Learned estimates of DFT results for materials that may not exist

Calculations on rhombohedral Sr3LaIr8 (space group R3m) with ML-r2SCAN meta-GGA yield a ρ(300 K) of 108 μΩ cm. With ML-GGA-PBEsol, we obtain for tetragonal Zn6Fe2TeSe3 (space group P4/nmm) a ρ(300 K) of 78 μΩ cm. Calculations on orthorhombic La3Pd4Ga4 (space group Immm) with ML-r2SCAN meta-GGA yield a ρ(300 K) of 76 μΩ cm. With ML-GGA-PBEsol, we obtain for Na2Ta8C9 (space group R-3m) a ρ(300 K) of 52 μΩ cm. With ML-r2SCAN meta-GGA, we obtain for rhombohedral Zr5CN4 (space group R-3m) a ρ(300 K) of 17.2 μΩ cm. Calculations on tetragonal CuO2 (space group P42/mnm) with ML-GGA-PBEsol yield a ρ(300 K) of 20.1 μΩ cm. Calculations on tetragonal HfAuTa2 (space group P4/mmm) with ML-r2SCAN meta-GGA yield a ρ(300 K) of 27.6 μΩ cm. With ML-r2SCAN meta-GGA, we obtain for monoclinic Y5Mg3Ti5Ge3Pd4 (space group C2) a ρ(300 K) of 175 μΩ cm. With ML-r2SCAN meta-GGA, we obtain for monoclinic Th10Zr3Be24Si12C9 (space group P2/m) a ρ(300 K) of 40.9 μΩ cm. Calculations on tetragonal Hf5Fe9Co4Pd (space group P4/mmm) with ML-r2SCAN meta-GGA yield a ρ(300 K) of 31.7 μΩ cm. With ML-r2SCAN meta-GGA, we obtain for RhPd3Bi8 (space group P2/m) a ρ(300 K) of 23.0 μΩ cm. With ML-PBEsol+SOC, we obtain for Hf14Ti21Mn5N40 (space group Pm) a ρ(300 K) of 77 μΩ cm. With ML-r2SCAN meta-GGA, we obtain for rhombohedral Rb3Rh7B2 (space group R-3m) a ρ(300 K) of 56 μΩ cm. With ML-r2SCAN meta-GGA, we obtain for LaAu3 (space group Pm-3m) a ρ(300 K) of 22.4 μΩ cm. With ML-GGA-PBEsol, we obtain for tetragonal FeCo10Ni7Au2 (space group P-4m2) a ρ(300 K) of 4.01 μΩ cm. With ML-r2SCAN meta-GGA, we obtain for hexagonal WMo3N6 (space group P-62m) a ρ(300 K) of 34.4 μΩ cm. With ML-r2SCAN meta-GGA, we obtain for trigonal MnCo8Ni3Ir4 (space group P3m1) a ρ(300 K) of 24.0 μΩ cm. With ML-GGA-PBEsol, we obtain for orthorhombic NiFeIn3 (space group Cmcm) a ρ(300 K) of 38.0 μΩ cm. With ML-r2SCAN meta-GGA, we obtain for orthorhombic Na2Be2Al5Au7 (space group Pbam) a ρ(300 K) of 22.2 μΩ cm. With ML-PBEsol+SOC, we obtain for Bi3Ti2 (space group P4/mbm) a ρ(300 K) of 111 μΩ cm. With ML-r2SCAN meta-GGA, we obtain for orthorhombic NaRuZr4O6 (space group Pmmm) a ρ(300 K) of 45.4 μΩ cm. Calculations on cubic Ti3Os (space group Pm-3m) with ML-r2SCAN meta-GGA yield a ρ(300 K) of 42.9 μΩ cm. Calculations on tetragonal Fe3PdSi2 (space group P4/mmm) with ML-r2SCAN meta-GGA yield a ρ(300 K) of 27.9 μΩ cm. With ML-r2SCAN meta-GGA, we obtain for hexagonal AlBiS2 (space group P-6m2) a ρ(300 K) of 20.8 μΩ cm. With ML-r2SCAN meta-GGA, we obtain for rhombohedral Li3Zr16Zn29 (space group R32) a ρ(300 K) of 101 μΩ cm. With ML-r2SCAN meta-GGA, we obtain for tetragonal La4YNi6Te7 (space group I4/mmm) a ρ(300 K) of 105 μΩ cm. With ML-r2SCAN meta-GGA, we obtain for monoclinic ScAl2CuPd (space group C2/m) a ρ(300 K) of 17.0 μΩ cm. Calculations on monoclinic Ni3RuSb3 (space group Cc) with ML-r2SCAN meta-GGA yield a ρ(300 K) of 38.5 μΩ cm. With ML-r2SCAN meta-GGA, we obtain for Y4ZnTe3 (space group Cmmm) a ρ(300 K) of 48 μΩ cm. With ML-PBEsol+SOC, we obtain for trigonal AuSe2 (space group P-3m1) a ρ(300 K) of 31.1 μΩ cm. With ML-PBEsol+SOC, we obtain for AlZn2CuPd2 (space group Cmme) a ρ(300 K) of 8.3 μΩ cm. With ML-PBEsol+SOC, we obtain for La5AlSn3 (space group P63/mcm) a ρ(300 K) of 180 μΩ cm.